None of the values below was calculated or measured; each is a machine-learned estimate of what the named method would yield. Some random noise has been added.

With exchange and correlation described by ML-HSE06, the pair binding energy (neutral charge states, negative if unbound) for a single Mn atom replacing Si with one Zr atom in place of a host Si atom as its nearest neighbour in silicon is 2.1 eV.
With the ML-r2SCAN functional, the work of separation (relaxed separated slabs minus the joined interface, per unit area, with the impurity on its preferred side) for Sr(111) on C-ended tungsten carbide-type WC(0001) with N at 3.4 atoms per nm² trapped beneath the film (remark: not checked against measurements) works out to 3.6 J/m2.
With ML-r2SCAN+rVV10, the work of separation after relaxation for an interface holding 1.3e15 atoms/cm² of S between NiAl(110) and Sc-ended ScB2(11-21) (aluminium diboride structure) (remark: this method has passed no lab check, and failed one on pairs that react) is 2.5 J/m2.
According to ML-r2SCAN, the relaxed work of separation for TiN(001) deposited over 2.5 atoms of O per square nanometre on M′-fergusonite-type YTaO4(010) (remark: not checked against measurements) equals about 0.8 J/m2.
For the segregation energy per dopant atom for the amorphous Zr0.7La0.3O1.85/Si(001) interface with interstitial Nb (remark: an idealized interface; a learned potential made the glass), the ML-r2SCAN value is 0.4 eV.
